Surrogate-model predictions

SiGe, ordered as zinc blende (the real alloy is random), Al_Ge-V_Si pair | surrogate HSE06 (remark: shallow levels aren't counted) | depth of the -1/-2 level below the CBM: 0.33 eV
wurtzite AlN, Y_Al-Na_i pair | ML-HSE06 (remark: shallow levels aren't counted) | CBM-referenced depth of ε(+1/-1): 0.33 eV
zinc-blende InP [F-43m], O on the P site beside substitutional C on the In sublattice | ML-predicted HSE06 (remark: shallow levels aren't counted) | distance of the +1/0 level below the conduction band: 0.5 eV
baddeleyite (ZrO2), Mn at an interstitial site as a nearest neighbour of the La_Zr substitutional defect | ML-estimated HSE06 (remark: shallow levels aren't counted) | distance of the 0/-1 level below the conduction band: 1.5 eV
silicon, 1NN complex of the Fe interstitial with a single Be atom replacing Si | ML-estimated HSE06 (remark: shallow levels aren't counted) | transition level below conduction band (0/-1): 0.78 eV
α-quartz SiO2, B on Si's site next to Na on Si's site | ML-HSE06 (remark: shallow levels aren't counted) | charge transition level (-1/-2) below the conduction band minimum: 4.53 eV
β-Si3N4 [P63/m], substitutional Sr on the Si sublattice beside Na in place of one Si atom | ML-estimated HSE06 (remark: shallow levels aren't counted) | transition level below conduction band (-1/-2): 3.28 eV
4H-SiC, single C vacancy directly beside one Ba atom in place of a host Si atom | surrogate HSE06 (remark: shallow levels aren't counted) | transition level below conduction band (+2/+1): 2.67 eV
θ-Al2O3, Lu_Al-P_Al pair | ML-predicted HSE06 (remark: shallow levels aren't counted) | 0/-2 thermodynamic level below the CBM: 0.88 eV